Approximate values from a learned model for known or invented materials:

We ran ML-r2SCAN meta-GGA on the (01-12) surface of Hf6ON in R-3 and found that its work function Φ is 3.51 eV.